Approximate values from a learned model for known or invented materials (not calculations):

[ML-LDA] Mg2MoN in P63/mmc, (11-22)-oriented surface: γ_surf = 1.34 J/m^2
[ML-r2SCAN+rVV10] non-crystalline Se-Te-Ge-S (35 at.% Te, 6 at.% Ge and 6 at.% S, balance Se) (remark: a learned potential made the glass): formation energy E_f = 0.05 eV/atom